Properties predicted by machine learning (not calculations)

ML-r2SCAN with HSE06's shift gives a-Hf0.51Al0.35Si0.14O1.82 (remark: a learned potential made the glass; this method failed a lab check) a n at 633 nm of 1.89.
ML-r²SCAN gives Si4IrRh4 (C2/m) a max. atomic moment of 0.21 μ_B.
ML-r2SCAN+U predicts that SrCeZr2O6 (I-42m) has a N(E_F) of 0.23 per eV per atom.
ML-r²SCAN predicts that ErHg2MoPd (Cmmm) has a ⟨ε_2^inter⟩ (800–2500 nm) of 33.
ML-r²SCAN predicts that MgAlZn2Pt7Rh2 (R-3m) has a reflectivity (633 nm) of 64 %.
ML-r2SCAN shifted to the HSE06 gap gives NaBi2SbO6 (R-3) a birefringence Δn at long wavelengths of 0.09.
ML-PBEsol+U predicts that Ca2Ru2O7 (Fd-3m) has a maximum polar-mode LO frequency ω_LO of 713 1/cm.
ML-r2SCAN+U gives Bi2BaZrO6 (C2/c) a ZPE of 50 meV/atom.